hexagonal YLuO3 (P6_3/mmc) by ML-r²SCAN+U and HSE06 → electronic dipole polarizability 8.0 Å³ per formula unit
Y2Mn3Cr4O15 (Cc) by ML-PBEsol+U → electronic dipole polarizability 40.7 Å³ per formula unit
rhombohedral MgNiCl6 (R-3m) by ML-HSE06 → electronic dipole polarizability 23.9 Å³ per formula unit
Sc3BO6 (R-3) by ML-HSE06 → electronic dipole polarizability 11.7 Å³ per formula unit
Tb2MgZn2HgS7 (P-1) by ML-r2SCAN → electronic dipole polarizability 40.8 Å³ per formula unit
cubic NaCa2ReO6 (Fm-3m) by ML-HSE06 → electronic dipole polarizability 14.3 Å³ per formula unit
orthorhombic Mg2OI2 (Ibam) by ML-r²SCAN and r²SCAN+rVV10 → electronic dipole polarizability 15.1 Å³ per formula unit
rhombohedral Rb3Bi3US8 (R-3m) by ML-HSE06 → electronic dipole polarizability 59.2 Å³ per formula unit
Na2ZrO4 (Fddd) by ML-r2SCAN → electronic dipole polarizability 9.4 Å³ per formula unit
tetragonal BaCaNF (P42_12) by ML-HSE06 → electronic dipole polarizability 9.8 Å³ per formula unit
hexagonal SrGaAsO (P6_3mc) by ML-HSE06 → electronic dipole polarizability 12.9 Å³ per formula unit
CaV2O4 (Pbcm) by ML-HSE06 → electronic dipole polarizability 10.0 Å³ per formula unit
rhombohedral Ag6MoO6 (R-3) by ML-HSE06 → electronic dipole polarizability 29.5 Å³ per formula unit
orthorhombic manganese orthotitanate (Mn2TiO4) (Pbam) by ML-HSE06 → electronic dipole polarizability 10.1 Å³ per formula unit
monoclinic NiGeSeS2 (C2/m) by ML-r²SCAN and r²SCAN+rVV10 → electronic dipole polarizability 16.8 Å³ per formula unit
triclinic Sr3AlSi6P3N8 (P-1) by ML-r2SCAN → electronic dipole polarizability 43.3 Å³ per formula unit
orthorhombic Tl4SiS4 (Pnma) by ML-HSE06 → electronic dipole polarizability 38.9 Å³ per formula unit
tetragonal IrAgF4 (I4/mcm) by ML-HSE06 → electronic dipole polarizability 8.1 Å³ per formula unit
cubic BaSbF7 (Pa-3) by ML-r2SCAN → electronic dipole polarizability 9.2 Å³ per formula unit
monoclinic calcium iodide (CaI2) (P2_1/c) by ML-HSE06 → electronic dipole polarizability 12.9 Å³ per formula unit
BaCuSF (P4/nmm) by ML-r2SCAN → electronic dipole polarizability 10.4 Å³ per formula unit
Ra2LaFePbO7 (P31m) by ML-HSE06 → electronic dipole polarizability 26.2 Å³ per formula unit
orthorhombic LiMgFeO3 (Imm2) by ML-r²SCAN+U and HSE06 → electronic dipole polarizability 6.42 Å³ per formula unit
IrAsS (Pmn21) by ML-HSE06 → electronic dipole polarizability 9.4 Å³ per formula unit